Rough figures, taken from calculations and perturbed at random

- zinc-blende AlAs, Mg_int [+2]: approximate HSE06 migration barrier (in all three dimensions) 1.34 eV
- GeO2, mobile interstitial B in charge state +3, rutile: approximate HSE06 long-range migration barrier (along [0 0 1]) 1.18 eV
- rutile TiO2, +5 state of interstitial P: approximate r2SCAN (remark: In r2SCAN a form with the displaced host atom further from the guest, or the host further rearranged, lies up to 0.5 eV below the lowest compact form) migration barrier (along [0 0 1]) 0.83 eV
- fcc Ir, vacancy-assisted Cr on Ir sites (with V_Ir): approximate r2SCAN migration barrier (in all three dimensions) 2.26 eV
- MgO (Fm-3m), calcium hopping via vacancies, rock-salt, on Mg's site, paired with a vacancy of Mg, charge -2: approximate r2SCAN rate-limiting migration barrier (in all three dimensions) 1.95 eV
- HfO2 (Pca21), interstitial S atom carrying total charge -2, polar orthorhombic: approximate HSE06 kinetic barrier to long-range diffusion (along [0 0 1]) 1.38 eV
- rock-salt TiN, vacancy-mediated Sn_Ti (V_Ti partner): approximate r2SCAN migration energy (in all three dimensions) 3.61 eV
- C, Ga_C with a neighbouring V_C in charge state -2, diamond-cubic, unpaired electrons: 1: approximate HSE06 (remark: r2SCAN's barrier changed by -0.39 eV from the smaller supercell to the larger, so it may not be converged in the cell's size) activation energy for migration (in all three dimensions) 8.33 eV
- GaP (F-43m), Mg migration by the interstitial mechanism, zinc-blende, charge +2: approximate r2SCAN migration barrier (in all three dimensions) 0.55 eV
- orthorhombic Si2N2O, Ag interstitial in charge state +1: approximate r2SCAN migration barrier (along [0 0 1]) 0.84 eV
- ZnS (F-43m), B interstitial [-1], zinc-blende: approximate r2SCAN rate-limiting migration barrier (in all three dimensions) 0.09 eV
- SiGe, Zr(i), q = +1, ordered zinc-blende, unpaired electrons: 3: approximate r2SCAN (remark: If the spin changes on the way, to 1 unpaired electrons, the barrier in r2SCAN could be as low as 1.99 eV; If the spin changes on the way, to 1 unpaired electrons, the barrier in HSE06 could be as low as 2.05 eV) energy barrier for diffusion (excluding formation) (in all three dimensions) 1.81 eV
- BN (P63/mmc), migration of interstitial Co, hexagonal, charge 0, unpaired electrons: 1: approximate r2SCAN rate-limiting migration barrier (within the (0 0 1) plane) 0.45 eV
- crystalline InGaZnO4, with Ga and Zn ordered in rows, W_int [+4]: approximate r2SCAN (remark: In r2SCAN a form with the displaced host atom further from the guest, or the host further rearranged, lies up to 0.8 eV below the lowest compact form) kinetic barrier to long-range diffusion (along [0 1 0]) 0.77 eV
- HfSiO4 (I41/amd), C(i) in the +4 charge state, zircon-type: approximate r2SCAN activation energy for migration (along [0 0 1]) 1.71 eV
- SiO2, N on interstitial sites in charge state -3, α-quartz: approximate r2SCAN (remark: r2SCAN's barrier changed by +0.39 eV from the smaller supercell to the larger, so it may not be converged in the cell's size; In r2SCAN another form that isn't compact lies up to 0.2 eV below the one that the barrier counts from; The lowest form's or the saddle's largest moves, in the smaller cell and then in HSE06, add up to over 0.8 Å, so HSE06's value is less sure) diffusion barrier (in all three dimensions) 1.71 eV
- GaN, interstitial Zn atom carrying total charge +2, wurtzite: approximate HSE06 migration enthalpy (within the (0 0 1) plane) 0.97 eV
- SiC (P63mc), migration of interstitial F, 4H, charge +1: approximate r2SCAN migration energy (within the (0 0 1) plane) 2.13 eV
- CaF2, interstitial As atoms in charge state -1, fluorite-type: approximate r2SCAN migration barrier (within the (1 1 1) plane) 0.16 eV
- Ni, N_i, fcc: approximate r2SCAN diffusion barrier (in all three dimensions) 1.33 eV
- bixbyite In2O3, N_int, q = +3: approximate HSE06 activation energy for migration (in all three dimensions) 0.7 eV
- Y3Al5O12 (Ia-3d), 0 state of the S_O-V_O pair, garnet: approximate r2SCAN (remark: At the highest saddle the closed shell isn't the lowest electronic state) migration barrier (along [1 -1 -1]) 3.24 eV
- HfZrO4 (Pc), interstitial Si diffusion, ordered ferroelectric, charge +4: approximate HSE06 migration barrier (along [1 0 0]) 2.26 eV
- AlN (P63mc), interstitial manganese diffusion, wurtzite, charge +2, unpaired electrons: 5: approximate r2SCAN energy barrier for diffusion (excluding formation) (within the (0 0 1) plane) 1.73 eV